Approximate values from a learned model for known or invented materials:

When C8H12ClN3O3S (P2_1) is calculated with ML-r2SCAN+rVV10, the hole eff. mass is 9.0 mₑ.
When a dilute Ti solute in Sb (R-3m) is calculated with ML-r2SCAN+rVV10, the solution enthalpy referenced to the pure solute element is 0.70 eV.
We ran ML-DFT-HSE06 on Ca9Sn3O2(01-12) (P-3m1) (from the bulk band edges) and found that its E_vac − E_VBM is 2.14 eV.
When V2Ga4Cu3C3 (P6_3/mmc) is calculated with ML-DFT-r2SCAN, the average linear thermal expansivity at T = 300 K is 11.6 ppm/°C.
We ran ML-r2SCAN and r2SCAN+rVV10 on C8H7CuF3N4O4S (Cc) and found that its static dielectric constant ε_0 is 4.25.
We ran ML-DFT-r2SCAN on a neutral sulfur vacancy defect (Vac_S) in K3SiS3 (C2/m) (in the sulfur-rich limit) and found that its formation energy E_f is 3.50 eV.
We ran ML-r2SCAN with HSE06 band edges on tellurium at the arsenic position (Te_As) in Ti2Ir2BiAs (Pm) (remark: further charges may be stable) and found that its transition level ε(+1/0) measured from the VBM is 1.20 eV.
When the GeSe(100)/Ba2ZrS4(001) interface is calculated with ML-r2SCAN+rVV10 with HSE06 band edges, the barrier height for holes going from the film to the substrate is 1.03 eV.
When Ba2TeS (P63/mmc) is calculated with ML-DFT-HSE06, the estimated electronic band gap is 2.30 eV.
When BaMg2Sn2O7 (I4/mmm) is calculated with ML-DFT-HSE06, the estimated electronic band gap is 3.58 eV.
We ran ML-DFT-r2SCAN on MgPt5Al2 (I4/mmm) and found that its modulus of rigidity (G) is 91 GPa.
We ran ML-DFT-r2SCAN on SrCoRhAs2 (I-4m2) and found that its estimated electronic band gap is 0.00 eV.
We ran ML-r2SCAN+rVV10 with HSE06 band edges on Fm-3m NaCl(100) on Pnma Na2S5(110) and found that its barrier height for holes going from the film to the substrate is -2.39 eV.
We ran ML-DFT-r2SCAN on Lu2Pd2Ir(310) (P4/mbm) and found that its work function is 3.79 eV.
We ran ML-DFT-r2SCAN on Sr3LaGaO6 (R-3c) and found that its electron effective mass is 0.48 mₑ.
We ran ML-r2SCANh on RbHI2 (P21/c) and found that its optical permittivity ε_opt is 2.90.
When YCr6Sn6(100) (Amm2) is calculated with ML-DFT-r2SCAN, the E_surf is 1.01 J m⁻².
When titanium in cobalt at 550 K is calculated with ML-DFT-r2SCAN, the ΔG_seg at grain boundaries is -0.37 eV.
We ran ML-r2SCAN+U and HSE06 on Rb8Tl4FeRh3F24 (P-3m1) and found that its static dielectric constant ε_0 is 10.1.
When Sb3Te2O (P-3m1) is calculated with ML-vdW-DF-cx, the E_form is -0.33 eV per atom.
When ordered Zr0.5Ti0.5B7 (P2/m) is calculated with ML-DFT-PBEsol, the electrical resistivity at 300 K is 18.4 micro-ohm cm.
We ran ML-DFT-r2SCAN on a (11-1)-oriented surface of PrTaO4 (praseodymium orthotantalate) (C2/c) (from the bulk band edges) (remark: 4f levels left out) and found that its E_vac − E_VBM is 5.46 eV.
When the interface of InP with Zn0.0625Cd0.9375S0.9375Se0.0625, coherently strained to (110)-oriented InP is calculated with ML-HSE06 + spin-orbit coupling (remark: this method failed a lab check), the barrier height for holes going from the first layer to the second layer is 0.86 eV.
When SrBiTi2O6(111) (Fm-3m) is calculated with ML-DFT-r2SCAN, the work function is 3.45 eV.
We ran ML-DFT-r2SCAN on Be2AlVN4(10-1) (P2_1/m) and found that its E_surf is 1.52 J m⁻².
When O vacancy in Li5AlO4 (Pbca) is calculated with ML-DFT-HSE06 (remark: further charges may be stable), the transition level ε(+1/0) measured from the VBM is 3.63 eV.
We ran ML-DFT-r2SCAN on stannite Ag2CdSnS4 (T = 300 K) and found that its k_L (no isotope scattering) is 0.76 W/(m·K).
We ran ML-r2SCAN+rVV10 with HSE06 band edges on I4/mcm KN3(100) on F-43m CdS(110) and found that its barrier height for holes going from the film to the substrate is -0.69 eV.
When CuLiAlF6 (P4_2nm) is calculated with ML-r2SCAN+U, the estimated electronic band gap is 2.44 eV.
When KCoIO6 (P312) is calculated with ML-DFT-r2SCAN, the hole eff. mass is 13.3 mₑ.
When Ag2MgHoF7 (Imma) is calculated with ML-DFT-r2SCAN, the K_0 is 76 GPa.
We ran ML-r2SCAN+rVV10 on the (211) surface of Cu (Fm-3m) and found that its work function is 4.64 eV.